Properties predicted by machine learning for possibly hypothetical materials

LaGaO₃/K₀.₅Ag₀.₅Ta₀.₂₅Nb₀.₇₅O₃, (001) orientation, at the in-plane lattice constant of LaAlO₃ by an ML model of a dielectric-dependent hybrid with spin–orbit coupling (remark: this method failed a lab check) => CBO (K₀.₅Ag₀.₅Ta₀.₂₅Nb₀.₇₅O₃ relative to LaGaO₃) -2.60 eV
monoclinic SrYO₂(O₂) (Cm, monoclinic) by ML-r2SCAN and HSE06 => static dielectric constant κ 9.5
Cd(0001)/single-layer arsenene junction by ML-r2SCAN+rVV10 => unrelaxed interfacial cleavage energy 0.44 J/m²
SrZr₀.₇₅Ge₀.₂₅O₃/PbHfO₃, (001) orientation, at the in-plane lattice constant of KNbO₃ by an ML model of a dielectric-dependent hybrid with spin–orbit coupling (remark: this method failed a lab check) => VBO (SrZr₀.₇₅Ge₀.₂₅O₃ relative to PbHfO₃) -1.14 eV